Calculated results with some random noise added

Q: What does approximate HSE06 hybrid DFT give for Pt migration by the interstitial mechanism in GaSb (F-43m) (zinc-blende, charge 0)?
A: The E_mig for 3D diffusion is 0.55 eV.

Q: What does approximate r2SCAN meta-GGA give for vanadium migration by the interstitial mechanism in In2O3 (Ia-3) (bixbyite, charge +3, unpaired electrons: 2)?
A: The E_mig for 3D diffusion is 1.79 eV.

Q: What does approximate r2SCAN meta-GGA give for Be hopping between interstitial positions in bulk 2H-Se2W (P63/mmc) (2+ charge state)?
A: The migration energy for two-dimensional diffusion in the (0 0 1) plane is 0.06 eV.

Q: What does approximate r2SCAN meta-GGA give for Mn hopping between interstitial positions in rutile O2Sn (P42/mnm) (3+ charge state, unpaired electrons: 4)?
A: The barrier to migration in the [0 0 1] direction is 0.67 eV.

Task: estimate the approximate r2SCAN meta-GGA result for migration of the W_Pt–v_Pt pair in Pt.
Answer: E_mig for 3D diffusion 3.41 eV

Q: What does approximate HSE06 hybrid DFT give for Li hopping between interstitial positions in anatase O2Ti (I41/amd) (1+ charge state)?
A: The E_mig for 3D diffusion is 0.7 eV.

Q: What does approximate r2SCAN meta-GGA give for Zn hopping between interstitial positions in diamond-cubic C (Fd-3m) (2+ charge state)?
A: The E_mig for 3D diffusion is 0.79 eV.

Q: What does approximate HSE06 hybrid DFT give for H hopping between interstitial positions in CdTe (cadmium telluride) (1+ charge state)?
A: The E_mig for 3D diffusion is 0.37 eV.